ML estimates for materials that may not exist.

When an orthorhombic IrPtB(010) slab (space group Fdd2, No. 43) is calculated with an ML model of the study of adsorption in HSE06 (starting from r2SCAN's structures), the E_ads of HCOO (HSE06) is -1.62 eV. When monolayer SnSe2 on PdTe2 is calculated with ML-r2SCAN+rVV10, the work of adhesion W_adh for rigid separation is 0.29 J m-2.